Approximate values from a learned model for possibly hypothetical materials (not calculations)

amorphous S52Mg30Y18 oxide / an ML model of a learned potential / dens.: 3.33 g/cc
a-Al0.45Sc0.24Y0.16Si0.15O1.57 / an ML model of a learned potential / dens.: 3.46 g/cc
a-Si0.18Se0.31S0.51 / an ML model of a learned potential / dens.: 2.44 g/cc
a-As0.09Sb0.24S0.67 / an ML model of a learned potential / dens.: 3.55 g/cc
amorphous Sb80Sr16Ti4 oxide / an ML model of a learned potential / dens.: 4.45 g/cc
amorphous silicon scandium lanthanum oxynitride (Sc/(Si+Sc+La) = 0.33, La/(Si+Sc+La) = 0.2, N/(N+O) = 0.19) / an ML model of a learned potential / dens.: 3.91 g/cc
a-Si0.8Al0.2O1.9 / an ML model of a learned potential / dens.: 2.25 g/cc
amorphous As59Ta41 oxide / an ML model of a learned potential / dens.: 4.94 g/cc
a-Sc0.55Ta0.28Y0.17O1.78 / an ML model of a learned potential / dens.: 5.41 g/cc
amorphous Si42Mg21Al20La17 oxide / an ML model of a learned potential / dens.: 3.37 g/cc
amorphous Si27Sb7Se66 / an ML model of a learned potential / dens.: 3.41 g/cc
amorphous silicon strontium yttrium oxynitride (Sr/(Si+Sr+Y) = 0.21, Y/(Si+Sr+Y) = 0.13, N/(N+O) = 0.05) / an ML model of a learned potential / dens.: 3.20 g/cc
a-Al0.31Ga0.13Sb0.27Se0.29 / an ML model of a learned potential / dens.: 4.61 g/cc
amorphous As13Se28Si10S49 / an ML model of a learned potential / dens.: 2.78 g/cc
amorphous aluminum silicon oxynitride (Si/(Al+Si) = 0.38, N/(N+O) = 0.24) / an ML model of a learned potential / dens.: 2.81 g/cc
a-Ga0.75Sr0.25O1.38 / an ML model of a learned potential / dens.: 4.22 g/cc